Estimated by a model fitted to DFT

{"formula": "hexagonal osmium(0001) covered by trigonal tantalum hemicarbide (10-10)", "xc": "estimated r²SCAN+rVV10", "work of separation [J/m²]": 6.31}